Properties predicted by machine learning (not calculations)

With ML-r2SCAN, we obtain for Os2Ca (#227) an elastic constant C44 of 60.2 GPa. Calculations on SnInRh (#139) with ML-r2SCAN yield an elastic constant C44 of 42.1 GPa. Calculations on Pu2Na5FrI12 (#18) with ML-r²SCAN+U+rVV10 yield an elastic constant C44 of 6.8 GPa. With ML-r²SCAN+rVV10, we obtain for MnBi3Ag3Te8 (#166) an elastic constant C44 of 19.4 GPa. With ML-r2SCAN, we obtain for Co3Ni3BRh (Pnma) an elastic constant C44 of 107.5 GPa. With ML-r²SCAN+rVV10, we obtain for IrYH6 (#83) an elastic constant C44 of 38.8 GPa. Calculations on BaLa3Pt2Rh (C2) with ML-r2SCAN yield an elastic constant C44 of 17.2 GPa. With ML-r2SCAN, we obtain for Pd3Mg2Y (#164) an elastic constant C44 of 21.0 GPa. With ML-r2SCAN, we obtain for ThLuSe2 (#166) an elastic constant C44 of 55.9 GPa. Calculations on Zn3Pd2Y3 (#189) with ML-r2SCAN yield an elastic constant C44 of 30.8 GPa. Calculations on MnSn6Zn (P4/mmm) with ML-r2SCAN yield an elastic constant C44 of 14.1 GPa. With ML-r²SCAN+U, we obtain for CoMgGe2O6 (#2) an elastic constant C44 of 70.9 GPa. With ML-r2SCAN, we obtain for Zn2Au2AgY (#164) an elastic constant C44 of 31.5 GPa. Calculations on Al5ZnFe6 (#65) with ML-r2SCAN yield an elastic constant C44 of 113.7 GPa. With ML-r²SCAN+rVV10, we obtain for LiLaGeSe4 (#4) an elastic constant C44 of 18.7 GPa. Calculations on Zr2YGe2 (P4/mbm) with ML-r2SCAN yield an elastic constant C44 of 86.5 GPa.